Estimates for ideal, clean interfaces

With ML-estimated r2SCAN+rVV10, we obtain for ThTe (110) [Pm-3m]/BaO2 (001) [I4/mmm] (remark: this method failed a lab check: work of separation) an ideal work of separation (W_sep) of 4.21 J/m^2.
With ML-estimated r2SCAN+rVV10, we obtain for the Al (001)–V-ended SrVO3 (001) interface (remark: this method has passed no lab check, and failed one on pairs that react) a separation work of 1.59 J/m^2.
Calculations on PdCu3 (100) [Pm-3m]/Co3O4 (100) [Fd-3m] with ML-estimated r2SCAN+rVV10 (remark: this method failed a lab check: work of separation) yield an ideal work of separation (W_sep) of 2.63 J/m^2.
With ML-estimated r2SCAN+rVV10, we obtain for RuO2 (110) [P42/mnm]/RuAl (110) [Pm-3m] an ideal work of separation (W_sep) of 3.07 J/m^2.
With ML-estimated r2SCAN+rVV10, we obtain for NbTe4 (100) [P4/mcc]/AuSn (10-11) [P63/mmc] an ideal work of separation (W_sep) of 0.79 J/m^2.
Calculations on ZrO2 (111) [Fm-3m]/KMgH3 (100) [Pm-3m] with ML-estimated r2SCAN+rVV10 yield an ideal work of separation (W_sep) of 0.21 J/m^2.
With ML-estimated r2SCAN+rVV10, we obtain for NiSi (111) [Pnma]/VN (100) [Fm-3m] an ideal work of separation (W_sep) of 2.19 J/m^2.
Calculations on Ti3Al (10-10) [P63/mmc]/SrAgP (10-12) [P63/mmc] with ML-estimated r2SCAN+rVV10 (remark: this method failed a lab check: work of separation) yield an ideal work of separation (W_sep) of 2.57 J/m^2.
With ML-estimated r2SCAN+rVV10, we obtain for Nb2GaC (0001) [P63/mmc]/Pd2Si (0001) [P-62m] an ideal work of separation (W_sep) of 4.32 J/m^2.
With ML-estimated r2SCAN+rVV10, we obtain for SrTl (110) [Pm-3m]/AgAlSe2 (101) [I-42d] (remark: this method failed a lab check: work of separation) an ideal work of separation (W_sep) of 1.13 J/m^2.
With ML-estimated r2SCAN+rVV10, we obtain for the La (001)–Ta-ended tungsten carbide-type TaN (0001) interface (remark: this method has passed no lab check, and failed one on pairs that react) a separation work of 2.98 J/m^2.
With ML-estimated r2SCAN+rVV10, we obtain for Cu2CdSiTe4 (110) [I-42m]/ScNiSb (110) [F-43m] an ideal work of separation (W_sep) of 1.46 J/m^2.
With ML-estimated r2SCAN+rVV10, we obtain for I41/amd Mo2N(001) on Fm-3m NiO(100) (remark: this method failed a lab check: work of separation) an ideal work of separation (W_sep) of 3.05 J/m^2.
Calculations on YOF (0001) [R-3m]/Ba2ZnAs2 (010) [Ibam] with ML-estimated r2SCAN+rVV10 yield an ideal work of separation (W_sep) of 0.35 J/m^2.
With ML-estimated r2SCAN+rVV10, we obtain for Ti5Te4 (110) [I4/m]/HoHg (110) [Pm-3m] an ideal work of separation (W_sep) of 1.38 J/m^2.
With ML-estimated r2SCAN+rVV10, we obtain for Pm-3m TaIr3(100) on I4/mmm Y2BiO2(001) an ideal work of separation (W_sep) of 3.77 J/m^2.
With ML-estimated r2SCAN+rVV10, we obtain for Fddd TiSi2(111) on I41/a ZrGeO4(103) (remark: this method failed a lab check: work of separation) an ideal work of separation (W_sep) of 1.99 J/m^2.
Calculations on P6/mmm HfB2(11-20) on P63/mmc Lu(10-10) with ML-estimated r2SCAN+rVV10 yield an ideal work of separation (W_sep) of 4.87 J/m^2.
With ML-estimated r2SCAN+rVV10, we obtain for TaB2 (10-12) [P6/mmm]/NiSb (10-11) [P63/mmc] an ideal work of separation (W_sep) of 3.77 J/m^2.
Calculations on ZrRh3 (100) [Pm-3m]/Ca3Ti2O7 (100) [Cmc21] with ML-estimated r2SCAN+rVV10 (remark: this method failed a lab check: work of separation) yield an ideal work of separation (W_sep) of 2.34 J/m^2.
Calculations on P4/nmm TaMoN(001) on I4/mmm MoSi2(001) with ML-estimated r2SCAN+rVV10 yield an ideal work of separation (W_sep) of 3.27 J/m^2.
With ML-estimated r2SCAN+rVV10, we obtain for Pt (100) [Fm-3m]/NdMg2 (110) [Fd-3m] an ideal work of separation (W_sep) of 4.55 J/m^2.
With ML-estimated r2SCAN+rVV10, we obtain for Ir(001) on ZrSi2(001) (C49 structure) (remark: this method has passed no lab check, and failed one on pairs that react) a separation work of 4.87 J/m^2.
Calculations on ZnCr2O4 (110) [Fd-3m]/BaTiO3 (110) [P4mm] with ML-estimated r2SCAN+rVV10 yield an ideal work of separation (W_sep) of 2.86 J/m^2.
With ML-estimated r2SCAN+rVV10, we obtain for CuAl2 (110) [I4/mcm]/LiCl (100) [Fm-3m] (remark: this method failed a lab check: work of separation) an ideal work of separation (W_sep) of 0.32 J/m^2.
Calculations on Ga2Se3 (010) [Cc]/YNiSb (110) [F-43m] with ML-estimated r2SCAN+rVV10 yield an ideal work of separation (W_sep) of 1.46 J/m^2.
Calculations on Zr5Te6 (11-20) [P-3m1]/KI (110) [Fm-3m] with ML-estimated r2SCAN+rVV10 (remark: this method failed a lab check: work of separation) yield an ideal work of separation (W_sep) of 0.42 J/m^2.
Calculations on YPt2 (111) [Fd-3m]/BaI2 (001) [Pnma] with ML-estimated r2SCAN+rVV10 (remark: this method failed a lab check: work of separation) yield an ideal work of separation (W_sep) of 0.9 J/m^2.
Calculations on Fm-3m GdSb(100) on R-3m Bi3Se4(0001) with ML-estimated r2SCAN+rVV10 yield an ideal work of separation (W_sep) of 0.92 J/m^2.
With ML-estimated r2SCAN+rVV10, we obtain for Ti9Se2 (010) [Pbam]/Ni (100) [Fm-3m] an ideal work of separation (W_sep) of 3.89 J/m^2.
Calculations on W2C (101) [Pbcn]/K2S3 (110) [Cmc21] with ML-estimated r2SCAN+rVV10 (remark: this method failed a lab check: work of separation) yield an ideal work of separation (W_sep) of 2.26 J/m^2.
Calculations on Cr (111) [Im-3m]/YH2 (110) [Fm-3m] with ML-estimated r2SCAN+rVV10 yield an ideal work of separation (W_sep) of 2.22 J/m^2.